Estimated by a model fitted to DFT

When P63/mmc Cd(10-10) on P-6m2 MoP(10-11) is calculated with ML-predicted r²SCAN+rVV10, the ideal work of separation is 2.25 J m⁻².
We ran ML-predicted r²SCAN+rVV10 on ScNi₂ (100)/Nb₃Sn (100) and found that its ideal work of separation is 3.8 J m⁻².
We ran ML-predicted r²SCAN+rVV10 on Ni (111)/V₈N (100) and found that its ideal work of separation is 5.49 J m⁻².
When Ta₅Si₃ (110)/HfS₃ (001) is calculated with ML-predicted r²SCAN+rVV10 (remark: this method failed a lab check: work of separation), the ideal work of separation is 3.11 J m⁻².
We ran ML-predicted r²SCAN+rVV10 on P6/mmm SrPd5(10-10) on R-3m RbHoO2(10-11) (remark: this method failed a lab check: work of separation) and found that its ideal work of separation is 1.02 J m⁻².
We ran ML-predicted r²SCAN+rVV10 on Nb(110) on Li2O(110) (antifluorite structure) (remark: this method failed a lab check: a work of adhesion's change between two substrates) and found that its ideal work of separation is 1.71 J m⁻².
We ran ML-predicted r²SCAN+rVV10 on Pt3Sn(111) on PdSi(011) (MnP structure) (remark: this method has passed no lab check, and failed one on pairs that react) and found that its ideal work of separation is 2.97 J m⁻².
When Mo (110)/CuInSe₂ (101) is calculated with ML-predicted r²SCAN+rVV10 (remark: this method failed a lab check: work of separation), the ideal work of separation is 2.61 J m⁻².
When Ibam SiSe2(100) on I4122 CdAs2(110) is calculated with ML-predicted r²SCAN+rVV10, the ideal work of separation is 0.32 J m⁻².
When K (110)/monoclinic BiVO₄ (111̄) is calculated with ML-predicted r²SCAN+rVV10 (remark: this method failed a lab check: work of separation), the ideal work of separation is 1.08 J m⁻².
When ZrW₂ (111)/Sr₂TiO₄ (001) is calculated with ML-predicted r²SCAN+rVV10 (remark: this method failed a lab check: work of separation), the ideal work of separation is 1.44 J m⁻².
We ran ML-predicted r²SCAN+rVV10 on IrO₂ (101)/Te₂SO₇ (110) (remark: this method failed a lab check: work of separation) and found that its ideal work of separation is 1.12 J m⁻².
We ran ML-predicted r²SCAN+rVV10 on Pnma Sr3GeO(010) on Pbcn BiVO4(010) and found that its ideal work of separation is 1.35 J m⁻².
When the Ca (111)/Hf-terminated orthorhombic perovskite-type SrHfO₃ (101) interface is calculated with ML-predicted r²SCAN+rVV10 (remark: this method failed a lab check: a work of adhesion's change between two substrates), the ideal work of separation is 1.3 J m⁻².
When PtGe₂ (010)/Ir₄Si₅ (001) is calculated with ML-predicted r²SCAN+rVV10, the ideal work of separation is 2.78 J m⁻².
We ran ML-predicted r²SCAN+rVV10 on AuZn (100)/BaAg₅ (0001) and found that its ideal work of separation is 2.02 J m⁻².
We ran ML-predicted r²SCAN+rVV10 on P-6m2 ZrTe(10-11) on R-3m SrSn2As2(0001) and found that its ideal work of separation is 1.13 J m⁻².
When GeAsSe (001)/NaI (100) is calculated with ML-predicted r²SCAN+rVV10, the ideal work of separation is 0.2 J m⁻².
When Cu3Au(111) on PbO(001) (litharge structure) is calculated with ML-predicted r²SCAN+rVV10 (remark: this method failed a lab check: a work of adhesion's change between two substrates), the ideal work of separation is 0.87 J m⁻².
When TaO₂ (110)/SrPd₅ (0001) is calculated with ML-predicted r²SCAN+rVV10, the ideal work of separation is 1.93 J m⁻².
When Nb₂AlC (0001)/Y₄C₅ (100) is calculated with ML-predicted r²SCAN+rVV10, the ideal work of separation is 2.31 J m⁻².
We ran ML-predicted r²SCAN+rVV10 on Mo₂C (101)/Ag (110) and found that its ideal work of separation is 2.57 J m⁻².
We ran ML-predicted r²SCAN+rVV10 on Pnma SrNbO3(101) on Pnnm OsP2(101) (remark: this method failed a lab check: work of separation) and found that its ideal work of separation is 2.26 J m⁻².
We ran ML-predicted r²SCAN+rVV10 on Fm-3m TaC(100) on R-3m BaGeF6(11-20) (remark: this method failed a lab check: work of separation) and found that its ideal work of separation is 0.69 J m⁻².
When Cu (100)/ZrH₂ (112) is calculated with ML-predicted r²SCAN+rVV10, the ideal work of separation is 2.35 J m⁻².
We ran ML-predicted r²SCAN+rVV10 on P21/m In6S7(100) on Pnma NdGaO3(001) and found that its ideal work of separation is 0.97 J m⁻².
When Cu₂ZnGeTe₄ (001)/HgI₂ (001) is calculated with ML-predicted r²SCAN+rVV10, the ideal work of separation is 0.28 J m⁻².
When MgCu₂ (111)/TiN (100) is calculated with ML-predicted r²SCAN+rVV10, the ideal work of separation is 1.81 J m⁻².
We ran ML-predicted r²SCAN+rVV10 on AlB₂ (0001)/β-W (100) and found that its ideal work of separation is 5.34 J m⁻².
We ran ML-predicted r²SCAN+rVV10 on the CuAu (101)/TiSi₂ (111) (C49 type) interface (remark: this method has passed no lab check, and failed one on pairs that react) and found that its ideal work of separation is 2.38 J m⁻².
We ran ML-predicted r²SCAN+rVV10 on Hf₅Si₃ (0001)/HfSi (001) and found that its ideal work of separation is 3.68 J m⁻².
We ran ML-predicted r²SCAN+rVV10 on HfGe₂ (010)/LuIr₂ (111) and found that its ideal work of separation is 3.92 J m⁻².